Machine-learning estimates, not calculations

Crystal; Symmetry; System; Theory; Result
o-HfO2; Pca21; (Sc_{Hf} + Cr_{i}) complex; ML-predicted hybrid DFT (HSE06); binding energy (isolated defects minus complex) for EF at midgap 0.7 eV
α-Al2O3; -; (La_{Al} + Be_{i}) complex; ML-estimated hybrid DFT (HSE06); binding energy (isolated defects minus complex) for neutral pair from neutral constituents 0.36 eV
cubic Y2O3; Ia-3; Li on Y's site next to Mn on Y's site; surrogate hybrid DFT (HSE06); binding energy (isolated defects minus complex) for Li_{Y}[−1] + Mn_{Y}[+1] → (Li_{Y}–Mn_{Y})[0] 1.05 eV
4H-SiC; -; (Ti_{C} + Fe_{i}) complex; ML-predicted hybrid DFT (HSE06); binding energy (isolated defects minus complex) for Ti_{C}[0] + Fe_{i}[0] → (Ti_{C}–Fe_{i})[0] 0.67 eV
ordered Hf0.5Zr0.5O2; Pc; (Li_{Zr} + Ta_{Zr}) complex, an ordered alloy; surrogate hybrid DFT (HSE06); binding energy (isolated defects minus complex) for Li_{Zr}[0] + Ta_{Zr}[+1] → (Li_{Zr}–Ta_{Zr})[+1] 0.26 eV
bixbyite In2O3; Ia-3; (S_{O} + Zn_{In}) complex; ML-predicted hybrid DFT (HSE06); binding energy (isolated defects minus complex) for neutral pair from neutral constituents 1.49 eV
cubic GaSb; -; (Ta_{Ga} + Fe_{i}) complex; ML-hybrid DFT (HSE06); binding energy (isolated defects minus complex) for EF at the VBM 0.19 eV
wurtzite AlN; -; (K_{Al} + Ta_{Al}) complex; ML-hybrid DFT (HSE06); binding energy (isolated defects minus complex) for K_{Al}[−2] + Ta_{Al}[0] → (K_{Al}–Ta_{Al})[−2] 0.33 eV
rutile GeO2; -; (Nb_{Ge} + Ni_{i}) complex; surrogate hybrid DFT (HSE06); binding energy (isolated defects minus complex) for EF at the CBM 0.28 eV
wurtzite GaN; -; (S_{N} + Ti_{Ga}) complex; ML-estimated hybrid DFT (HSE06); binding energy (isolated defects minus complex) for neutral pair from neutral constituents 0.29 eV
hexagonal La2O3; -; (C_{La} + Zn_{La}) complex; surrogate hybrid DFT (HSE06); binding energy (isolated defects minus complex) for C_{La}[+1] + Zn_{La}[+1] → (C_{La}–Zn_{La})[+2] 1.09 eV
rutile TiO2; P42/mnm; (Al_{Ti} + Fe_{i}) complex; ML-estimated hybrid DFT (HSE06); binding energy (isolated defects minus complex) for Al_{Ti}[−1] + Fe_{i}[+2] → (Al_{Ti}–Fe_{i})[+1] 0.39 eV
Si2N2O; Cmc21; (Li_{i} + Li_{i}) complex; ML-predicted hybrid DFT (HSE06); binding energy (isolated defects minus complex) for Li_{i}[−1] + Li_{i}[−1] → (Li_{i}–Li_{i})[−2] -0.19 eV
zinc blende GaAs; F-43m; (P_{As} + Zn_{Ga}) complex; estimated hybrid DFT (HSE06); binding energy (isolated defects minus complex) for EF at the VBM 0.06 eV
2H-WSe2; -; (Al_{W} + H_{i}) complex; surrogate hybrid DFT (HSE06); binding energy (isolated defects minus complex) for neutral pair from neutral constituents 1.74 eV
alpha-SnO; P4/nmm; (In_{Sn} + Nb_{Sn}) complex; estimated hybrid DFT (HSE06); binding energy (isolated defects minus complex) for In_{Sn}[−1] + Nb_{Sn}[+1] → (In_{Sn}–Nb_{Sn})[0] 0.27 eV